Estimates for ideal, clean interfaces

According to estimated r²SCAN+rVV10, BaMgF₄(010) [Cmc2₁] on a Cu₂CdGeSe₄(103) [I4̄2m] substrate has an ideal work of separation of 0.26 J/m2.